These calculated values have been blurred a little, so none is exact

- α-Al2O3 (R-3c), C on Al's site next to Ga on Al's site: approximate HSE binding energy E_b for C_Al^{+1} + Ga_Al^{0} ⇌ (C_Al-Ga_Al)^{+1} (energy cost of separating the pair) 0.1 eV
- wurtzite ZnO (P63mc), Li atom occupying a Zn lattice site next to a Cu atom occupying a Zn lattice site: approximate HSE (remark: Li_Zn probably holds its hole too weakly here) binding energy E_b for Cu_Zn^{+1} + Li_Zn^{-1} ⇌ (Cu_Zn-Li_Zn)^{0} (energy cost of separating the pair) 0.72 eV
- 4H-SiC (P63mc), N atom occupying a C lattice site next to a Cl atom occupying a C lattice site: approximate HSE (remark: Cl_C–N_C(+4) may not be converged) binding energy E_b for Fermi energy at the valence band edge (energy cost of separating the pair) -1.13 eV
- wurtzite GaN (P63mc), N monovacancy next to a Mn atom occupying a Ga lattice site: approximate HSE binding energy E_b for Mn_Ga^{-1} + V_N^{0} ⇌ (Mn_Ga-V_N)^{-1} (energy cost of separating the pair) 1.67 eV
- ZnTe (F-43m), Cr migration by the interstitial mechanism, zinc-blende, charge 0, unpaired electrons: 4: approximate HSE (remark: The search reached its limit of time before it had tried every likely hop, so a lower path is likelier than usual; In r2SCAN, at the highest saddle, a mostly filled level lies 0.15 eV above the host's conduction edge, so with that method's gap the defect may not hold this charge there; The lowest form's or the saddle's largest moves, in the smaller cell and then in HSE06, add up to over 0.8 Å, so HSE06's value is less sure) barrier to long-range migration in three dimensions 1.09 eV
- zinc-blende GaAs (F-43m), Ga-on-As antisite next to a C atom occupying an As lattice site: approximate HSE binding energy E_b for C_As^{-1} + Ga_As^{0} ⇌ (C_As-Ga_As)^{-1} (energy cost of separating the pair) -0.02 eV
- alpha-quartz GeO2 (P3121), P on Ge's site next to Y on Ge's site: approximate HSE ε(0/+1) − E_v 1.08 eV
- rhombohedral LaAlO3, Mg atom occupying an Al lattice site next to a Hf atom occupying an Al lattice site: approximate HSE binding energy E_b for Hf_Al^{+1} + Mg_Al^{0} ⇌ (Hf_Al-Mg_Al)^{+1} (energy cost of separating the pair) 0.16 eV
- zircon-type HfSiO4, migration of the Zr interstitial, charge state +2: approximate r²SCAN [0 0 1] migration barrier 0.08 eV
- CaF2 (Fm-3m), interstitial F next to interstitial F: approximate HSE ε(0/+1) − E_v 1.42 eV
- Si2N2O (Cmc21), B on Si's site next to interstitial H: approximate HSE binding energy E_b for Fermi energy at the valence band edge (energy cost of separating the pair) 0.5 eV
- ordered zinc-blende In0.5Ga0.5As, migration of the B interstitial, charge state +1: approximate r²SCAN migration barrier in the (0 0 1) plane 0.74 eV
- alpha-quartz SiO2, F interstitial defect next to a F interstitial defect: approximate HSE (remark: the host may rearrange around F_i–F_i(0); F_i can rearrange into a lower defect) binding energy E_b for neutral defects (energy cost of separating the pair) 2.25 eV
- β-Ga2O3 (C2/m), N on O's site next to S on O's site: approximate HSE ε(-1/+1) − E_v 2.48 eV
- monoclinic ZrO2 (P21/c), Si on Zr's site next to a vacancy of O: approximate HSE (remark: some electrons of Si_Zr(-2) may be the host's own) binding energy E_b for Si_Zr^{-2} + V_O^{0} ⇌ (Si_Zr-V_O)^{-2} (energy cost of separating the pair) 0.87 eV
- C-type Y2O3, O monovacancy next to a Ge atom occupying an Y lattice site: approximate HSE binding energy E_b for Ge_Y^{+1} + V_O^{0} ⇌ (Ge_Y-V_O)^{+1} (energy cost of separating the pair) 2.09 eV
- zinc-blende GaSb, migration of the Ni interstitial, charge state 0: approximate HSE barrier to long-range migration in three dimensions 0.31 eV
- diamond cubic Si (Fd-3m), Li interstitial defect next to substitutional Ga: approximate HSE binding energy E_b for neutral defects (energy cost of separating the pair) 1.42 eV
- monoclinic HfO2, diffusion of the Si_Hf-V_Hf complex, charge state -4: approximate r²SCAN [1 -1 -1] migration barrier 4.76 eV
- beta-Si3N4 (P63/m), C on N's site next to interstitial O: approximate HSE ε(+1/+2) − E_v 0.6 eV
- MgO (Fm-3m), Na migration by the vacancy mechanism, rock-salt, on Mg's site, paired with a vacancy of Mg, charge -3: approximate HSE (remark: The guest and the vacancy have formal charges of one sign, so they may repel, and be kept together only by the definition) barrier to long-range migration in three dimensions 1.66 eV
- WSe2 (P63/mmc), Br migration by the interstitial mechanism, bulk 2H, charge -1: approximate r²SCAN (remark: r2SCAN's barrier changed by -0.36 eV from the smaller supercell to the larger, so it may not be converged in the cell's size) migration barrier in the (0 0 1) plane 1.96 eV
- monoclinic ordered Hf0.5Zr0.5O2 (Pc), Y atom occupying a Hf lattice site next to a La atom occupying a Zr lattice site, ordered alloy: approximate HSE (remark: the host may rearrange around La_Zr–Y_Hf(+2); the host may rearrange around La_Zr–Y_Hf(+1)) E_c − ε(+1/+2) 5.31 eV
- hexagonal BN, H interstitial defect next to a B monovacancy: approximate HSE ε(-2/-1) − E_v 3.74 eV
- wurtzite AlN, S atom occupying a N lattice site next to a Mg atom occupying an Al lattice site: approximate HSE binding energy E_b for neutral defects (energy cost of separating the pair) 5.16 eV
- C (Fd-3m), B on C's site next to Mg on C's site: approximate HSE binding energy E_b for B_C^{-1} + Mg_C^{0} ⇌ (B_C-Mg_C)^{-1} (energy cost of separating the pair) 0.68 eV
- ZB InP, H interstitial defect next to a C atom occupying a P lattice site: approximate HSE binding energy E_b for C_P^{-1} + H_i^{+1} ⇌ (C_P-H_i)^{0} (energy cost of separating the pair) 1.71 eV
- tetragonal rutile SnO2, Sb atom occupying a Sn lattice site next to an Al atom occupying a Sn lattice site: approximate HSE binding energy E_b for neutral defects (energy cost of separating the pair) 2.71 eV
- bixbyite In2O3, C atom occupying an O lattice site: approximate HSE (remark: the host may rearrange around C_O(+4)) ε(+2/+4) − E_v 3 eV
- TiO2 (P42/mnm), F migration by the interstitial mechanism, rutile, charge +1: approximate r²SCAN (remark: At the highest saddle the closed shell isn't the lowest electronic state) [1 -1 0] migration barrier 2.61 eV
- ZnS (F-43m), In migration by the interstitial mechanism, zinc-blende, charge +3: approximate HSE (remark: In r2SCAN a form with the displaced host atom further from the guest, or the host further rearranged, lies up to 0.3 eV below the lowest compact form) barrier to long-range migration in three dimensions 1.05 eV
- zinc-blende Si0.5Ge0.5, Si monovacancy next to a P atom occupying a Si lattice site, ordered alloy: approximate HSE (remark: P_Si–v_Si(-1) can rearrange into a lower defect; P_Si–v_Si can rearrange into a lower defect; P_Si(+1) can rearrange into a lower defect) binding energy E_b for P_Si^{+1} + V_Si^{-2} ⇌ (P_Si-V_Si)^{-1} (energy cost of separating the pair) 0.83 eV